a-Sb<sub>34</sub>Te<sub>13</sub>Se<sub>28</sub>S<sub>25</sub> (at.%) | ML-r2SCAN (remark: a learned potential made the glass) | static relative permittivity 28.5
a-In<sub>2</sub>O<sub>3</sub>–HfO<sub>2</sub>–GeO<sub>2</sub> (32.5 mol% In<sub>2</sub>O<sub>3</sub>, 43.7 mol% HfO<sub>2</sub>, 23.8 mol% GeO<sub>2</sub>) | ML-r2SCAN (remark: a learned potential made the glass) | static relative permittivity 15.6
amorphous Al57Si29Fe14 oxide | ML-r2SCAN (remark: a learned potential made the glass) | static relative permittivity 7.44
amorphous In37Ga33Zn30 oxide | ML-r2SCAN (remark: a learned potential made the glass) | static relative permittivity 13.8
a-Ta<sub>2</sub>O<sub>5</sub>–Ga<sub>2</sub>O<sub>3</sub>–TiO<sub>2</sub>–Nb<sub>2</sub>O<sub>5</sub> (57.5 mol% Ta<sub>2</sub>O<sub>5</sub>, 14.2 mol% Ga<sub>2</sub>O<sub>3</sub>, 23 mol% TiO<sub>2</sub>, 5.3 mol% Nb<sub>2</sub>O<sub>5</sub>) | ML-r2SCAN (remark: a learned potential made the glass) | static relative permittivity 17.9
a-Ta<sub>13</sub>Si<sub>23</sub>Sb<sub>8</sub>Se<sub>56</sub> (at.%) | ML-r2SCAN (remark: a learned potential made the glass) | static relative permittivity 10.3
amorphous Zr65Zn31Ti4 oxide | ML-r2SCAN (remark: a learned potential made the glass) | static relative permittivity 22.0
a-SiO<sub>2</sub>–Li<sub>2</sub>O–Bi<sub>2</sub>O<sub>3</sub> (63 mol% SiO<sub>2</sub>, 23.3 mol% Li<sub>2</sub>O, 13.7 mol% Bi<sub>2</sub>O<sub>3</sub>) | ML-r2SCAN (remark: a learned potential made the glass) | static relative permittivity 9.2
amorphous Si67C33 at 2.516 g/cm³ | ML-r2SCAN (remark: a learned potential made the glass) | static relative permittivity 16.6
a-La<sub>2</sub>O<sub>3</sub>–TiO<sub>2</sub>–ZrO<sub>2</sub> (83.5 mol% La<sub>2</sub>O<sub>3</sub>, 11 mol% TiO<sub>2</sub>, 5.5 mol% ZrO<sub>2</sub>) | ML-r2SCAN (remark: a learned potential made the glass) | static relative permittivity 26.5
a-Ge<sub>19</sub>Sb<sub>10</sub>Te<sub>71</sub> (at.%) | ML-r2SCAN (remark: a learned potential made the glass) | static relative permittivity 33.5
a-In<sub>2</sub>O<sub>3</sub>–MgO–ZnO–Ga<sub>2</sub>O<sub>3</sub> (61.2 mol% In<sub>2</sub>O<sub>3</sub>, 21.5 mol% MgO, 13.2 mol% ZnO, 4.1 mol% Ga<sub>2</sub>O<sub>3</sub>) | ML-r2SCAN (remark: a learned potential made the glass) | static relative permittivity 15.0
a-Bi<sub>51</sub>Se<sub>49</sub> (at.%) | ML-r2SCAN (remark: a learned potential made the glass) | static relative permittivity 32.3
a-ZnO–ZrO<sub>2</sub>–P<sub>2</sub>O<sub>5</sub> (51.4 mol% ZnO, 39.3 mol% ZrO<sub>2</sub>, 9.3 mol% P<sub>2</sub>O<sub>5</sub>) | ML-r2SCAN (remark: a learned potential made the glass) | static relative permittivity 14.9
amorphous Zr55Si45 oxynitride with 50% N | ML-r2SCAN (remark: a learned potential made the glass) | static relative permittivity 18.1
amorphous Te43Ta38Zr11La8 oxide | ML-r2SCAN (remark: a learned potential made the glass) | static relative permittivity 20.0
a-CaO–Al<sub>2</sub>O<sub>3</sub>–SiO<sub>2</sub> (54.1 mol% CaO, 17.6 mol% Al<sub>2</sub>O<sub>3</sub>, 28.2 mol% SiO<sub>2</sub>) | ML-r2SCAN (remark: a learned potential made the glass) | static relative permittivity 9.4
amorphous Sn54Ga29Zn17 oxide | ML-r2SCAN (remark: a learned potential made the glass) | static relative permittivity 13.9
amorphous Ni40Al39Si21 oxide | ML-r2SCAN (remark: a learned potential made the glass) | static relative permittivity 8.4
amorphous Al59Si29Sc12 oxynitride with 26% N | ML-r2SCAN (remark: a learned potential made the glass) | static relative permittivity 9.3
amorphous Si68Ti32 oxide | ML-r2SCAN (remark: a learned potential made the glass) | static relative permittivity 6.37
a-In<sub>2</sub>O<sub>3</sub>-ZnO-Ga<sub>2</sub>O<sub>3</sub> (molar ratio 43.4:45:11.6) | ML-r2SCAN (remark: a learned potential made the glass) | static relative permittivity 14.8
a-WO<sub>3</sub>–TiO<sub>2</sub>–Bi<sub>2</sub>O<sub>3</sub> (57.9 mol% WO<sub>3</sub>, 32.8 mol% TiO<sub>2</sub>, 9.3 mol% Bi<sub>2</sub>O<sub>3</sub>) | ML-r2SCAN (remark: a learned potential made the glass) | static relative permittivity 16.6
a-Sc<sub>2</sub>O<sub>3</sub>–ZrO<sub>2</sub>–Nb<sub>2</sub>O<sub>5</sub> (36.6 mol% Sc<sub>2</sub>O<sub>3</sub>, 50.7 mol% ZrO<sub>2</sub>, 12.7 mol% Nb<sub>2</sub>O<sub>5</sub>) | ML-r2SCAN (remark: a learned potential made the glass) | static relative permittivity 23.2
amorphous Te61Pb39 oxide | ML-r2SCAN (remark: a learned potential made the glass) | static relative permittivity 21.5
a-In<sub>2</sub>O<sub>3</sub>–SnO<sub>2</sub>–MgO (60 mol% In<sub>2</sub>O<sub>3</sub>, 24 mol% SnO<sub>2</sub>, 16 mol% MgO) | ML-r2SCAN (remark: a learned potential made the glass) | static relative permittivity 15.5
a-SiO<sub>2</sub>–Ga<sub>2</sub>O<sub>3</sub>–SnO<sub>2</sub> (57.1 mol% SiO<sub>2</sub>, 19 mol% Ga<sub>2</sub>O<sub>3</sub>, 23.8 mol% SnO<sub>2</sub>) | ML-r2SCAN (remark: a learned potential made the glass) | static relative permittivity 7.30
a-Ta<sub>2</sub>O<sub>5</sub>–WO<sub>3</sub>–TiO<sub>2</sub>–ZrO<sub>2</sub> (29.9 mol% Ta<sub>2</sub>O<sub>5</sub>, 24.7 mol% WO<sub>3</sub>, 23.4 mol% TiO<sub>2</sub>, 22.1 mol% ZrO<sub>2</sub>) | ML-r2SCAN (remark: a learned potential made the glass) | static relative permittivity 18.3
a-Si<sub>0.87</sub>Zr<sub>0.13</sub>O<sub>0.63</sub>N<sub>0.91</sub> | ML-r2SCAN (remark: a learned potential made the glass) | static relative permittivity 8.6
a-Hf<sub>0.75</sub>Si<sub>0.19</sub>W<sub>0.06</sub>O<sub>0.82</sub>N<sub>0.82</sub> | ML-r2SCAN (remark: a learned potential made the glass) | static relative permittivity 20.7
a-Al<sub>36</sub>Ge<sub>19</sub>As<sub>6</sub>Te<sub>39</sub> (at.%) | ML-r2SCAN (remark: a learned potential made the glass) | static relative permittivity 15.8
a-ZrO<sub>2</sub>–Ta<sub>2</sub>O<sub>5</sub>–Sc<sub>2</sub>O<sub>3</sub> (80.2 mol% ZrO<sub>2</sub>, 10.2 mol% Ta<sub>2</sub>O<sub>5</sub>, 9.6 mol% Sc<sub>2</sub>O<sub>3</sub>) | ML-r2SCAN (remark: a learned potential made the glass) | static relative permittivity 23.0